- Al0.9375Ga0.0625As0.625P0.375/InxAl1−xAs (x = 0.4375) heterostructure on a (001) GaAs substrate: ML-HSE06 + SOC (remark: this method failed a lab check) VBO (Al0.9375Ga0.0625As0.625P0.375 − In0.4375Al0.5625As) -0.49 eV
- In0.125Al0.875As0.375Sb0.625/In0.25Al0.6875Ga0.0625As0.375P0.625 heterostructure on a (110) GaSb substrate: ML-HSE06 + SOC (remark: this method failed a lab check) VBO (In0.125Al0.875As0.375Sb0.625 − In0.25Al0.6875Ga0.0625As0.375P0.625) 0.34 eV
- Al0.1875Ga0.8125As/Al0.25Ga0.75As0.3125P0.6875 on GaAs(001): ML-HSE06 + SOC (remark: this method failed a lab check) VBO (Al0.1875Ga0.8125As − Al0.25Ga0.75As0.3125P0.6875) 0.23 eV
- AlxGa1−xAs (x = 0.125)/In0.1875Al0.0625Ga0.75As0.875Sb0.125 heterostructure on a (001) GaAs substrate: ML-HSE06 + SOC (remark: this method failed a lab check) VBO (Al0.125Ga0.875As − In0.1875Al0.0625Ga0.75As0.875Sb0.125) -0.33 eV